Learned estimates of DFT results

Task: estimate the ML-r2SCAN+U+rVV10 result for TiF4 (C2/c).
Answer: highest phonon frequency 835 cm-1